Estimates, from a fitted model

For each compound: ML-estimated enthalpy of formation from the elements [eV/at.]; ML-estimated melting temperature T_m [K]; ML-estimated Young's modulus E [GPa]
YbP2, -1.07, 1635, 120
ZrRe, -0.33, 2650, 190
Ca₁₁P₆H₄, -1.09, 1502, 80
Ca₁₁.₉Cd₀.₁Fe₁₇O₂₉, -2.23, 1754, 129
Mn₂Ge, -0.18, 1212, 136
Ge₂Te₃Se, -0.16, 764, 31.4
lutetium bromide (LuBr₃), -2.12, 1227, 24.0
Zn₂IBr₆, -0.75, 494, 15.7
H12O24, -0.11, 247, 19.6
RbClO₂F₂, -1.09, 382, 15.4
SnCu₂, -0.05, 957, 109
Cs₈FeS₂Br₁₂Cl₃, -1.48, 630, 13.2
Eu3Te4Br, -1.71, 1479, 48.4
Ce₀.₉La₀.₁O₁.₉₃₅, -3.80, 2699, 210
LiNi₂ (No. 194), -0.07, 1264, 132
Tm₆WO₁₂, -3.63, 2338, 195
K₂Bi₃I₂Br₉, -0.98, 617, 15.0
TeS₄, -0.01, 495, 23.7
Ta5As6, -0.58, 1986, 212
Ni2AgAl, -0.29, 1390, 160
CeTi₂Sn, -0.50, 1761, 90
Zr₀.₉₃Sc₀.₀₇O₁.₉₁₇₄ (No. 137), -3.79, 2462, 210
Hf₂Li, -0.03, 1523, 91
CrSn6As6, -0.14, 882, 81
LiBrO₃, -0.74, 567, 48.0
AuNi₅, -0.01, 1552, 186
KSm2TmSe2O11, -2.50, 1528, 104
NiGa₂, -0.34, 1051, 116
HfSi₁₃, -0.06, 1325, 157
Hg₁₃Os, 0.10, 469, 28.0
ZnSi₂, 0.00, 983, 119
tantalum tribromide (TaBr₃), -1.05, 888, 31.8